Approximate values: calculated results with some random noise added.

For the ΔSBH for electrons of Al substituting for Si in plane 2 (site 1, 4 Si neighbors) at the a-Ti₀.₃₃Si₀.₆₇/Si interface, sample 2, approximate r²SCAN (Ansatz, unrelaxed) yields about 0.3 eV.
Checked the approximate DFT (r2SCAN) vacancy formation energy E_f for vacancy-mediated zirconium diffusion on the silver sublattice in silver (Fm3̄m, no. 225, fcc) and got 0.56 eV.
Question: For I-42m Ag2ZnSnS4(001) on P-4m2 Si3Ge(110) [diamond structure (100)], what is the conduction band offset of the film with respect to the substrate in approximate r²SCAN+rVV10 with HSE06 band edges? Answer: -0.54 eV.
The approximate r²SCAN (Ansatz, on a learned potential's structure, mesh ang: 32) value of the mean segregation energy ΔE_seg per point defect for a (10-14) grain boundary in Ru, second form, with C in hole 2 and C in hole 3 and C for its tight atom is about -1.05 eV.
Result for the CaMg₂Bi₂(101̄1) (P3̄m1)/ScAlN₂(100) (Pmc2₁) [wurtzite (11-20)] heterojunction, approximate r²SCAN+rVV10 with HSE06 band edges level, valence band offset of the film with respect to the substrate: 1.45 eV.
Applied to B(Al)-V(N) in wurtzite aluminum nitride (remark: B_Al–v_N can rearrange into a lower defect), approximate hybrid DFT (HSE06) gives the E_CBM - E(+2/+1) as about 4.13 eV.
Method: approximate r²SCAN+rVV10; property: W_sep; structure: yttrium dihydride (111) (Fm3̄m) on alumina(0001) (R3̄c) (remark: this method failed a lab check: work of separation); value: 0.65 J m⁻².
Result for Br migration by the interstitial mechanism in Ge (Fd-3m, diamond-cubic, charge +1), approximate DFT (r2SCAN) level, migration barrier for 3D percolation: 1.40 eV.
According to approximate hybrid DFT (HSE06), the conduction band offset of Ge with respect to Si for the interface of Ge on Si(001) equals about 0.11 eV.
For Ga(Sn)-V(O) in cassiterite (tin dioxide), approximate hybrid DFT (HSE06) gives the complex binding energy for neutral pair from neutral constituents (positive = bound) as 2.46 eV.
Estimated solute segregation energy at the strongest trapping site for the Ni(B) alloy at 500 K (approximate DFT (r2SCAN)): -1.75 eV.
